Crystal, Symmetry, Case, Theory, Remark, Result
HgCdTeSe, #24, -, ML-r2SCAN+rVV10, -, estimated band gap 0.11 eV
YAlF6(3-2-12), #148, from the bulk band edges, ML-r2SCAN+U, -, ionization energy 10.68 eV
Cd2Ti3O8, #212, "diffusion of interstitial Cd, ion charge: 2, path: the easiest", ML-r2SCAN on a learned potential's paths, -, migration barrier 1.24 eV
melt-quenched amorphous HfTaAlZrOx (Hf:Ta:Al:Zr = 47:31:11:11), -, -, ML-r2SCAN+rVV10, a learned potential made the glass, formation energy -3.43 eV/atom
LiGeB3, Pa-3, (100) surface, an ML model of the study of adsorption in HSE06 (starting from r2SCAN's structures), -, adsorption energy of OH by HSE06 -1.28 eV
ErBi on GaN(0001), -, -, ML-DFT (r2SCAN), -, interface energy 0.37 J/m²
Ca4Al2Ge2O11, #5, substitutional Te on the Ge site, ML-r2SCAN with HSE06 band edges, further charges may be stable, transition level above valence band (+1/0) 2.92 eV
Re3Mn gate electrode on ZrO2, -, -, ML-DFT (r2SCAN), a learned potential made the glass, unrelaxed work of separation 2.99 J/m²